# Neural-network predictions for materials that may not exist

Crystal; Symmetry; Case; Theory; Remark; Result
MgRu2Ge; Cmcm; -; ML-r²SCAN; -; Drude plasma energy ħΩ_p 4.32 eV
LuMnO3; P63cm; -; ML-r2SCAN+U; -; mh 6.6 m_e
Tm3ScS6; C2/m; substitutional magnesium impurity at the scandium site (Mg_Sc); ML-r2SCAN with HSE06 band edges; "further charges may be stable; 4f levels left out"; (0/-1) acceptor level above the valence band 0.19 eV
In3GaO6(010) slab; Pna21; -; ML-r²SCAN; -; IP 6.73 eV
a-Sb39Se39Ga22; -; -; ML-r2SCAN+D3; a learned potential made the glass; formation energy per atom -0.27 eV/atom
a-HfSiO4/crystalline Hf3NbC4 interface; -; -; ML-r²SCAN; "a learned potential made the glass; this method failed a lab check"; effective metal work function 4.42 eV
Ag; -; dilute-limit Cu incorporation; ML-r²SCAN; -; heat of solution with respect to the pure elemental solute 0.42 eV
Ba3Mn11N15; I4mm; -; ML-r²SCAN; -; estimated band-gap energy 0.00 eV
C6H18Zr4CaN2; P21/c; -; ML-r2SCAN+rVV10; -; mh 4.0 m_e
Cu2WTcO6(11-26) slab; R-3; -; ML-r2SCAN+U; -; IP 5.10 eV
K2ZrOSe2; P-1; -; ML-r2SCAN+rVV10; -; mh 2.38 m_e
Zr2Rh2Ga3; C2/m; -; ML-r²SCAN; -; G-modulus 62 GPa
Ca2Y3Pd2; C2/m; -; ML-r²SCAN; -; incompressibility 42.1 GPa
GaAs/GaP on Si(001); -; -; ML-HSE06+SOC; this method failed a lab check; valence-band offset (GaAs minus GaP) 0.64 eV
Sr2TiNbO6; I4/mmm; -; ML-r2SCAN+U; without LO-TO splitting; highest Γ-point phonon frequency 794 cm^-1
NdYSi4B2Te2N8; P21; -; ML-r²SCAN; -; incompressibility 115 GPa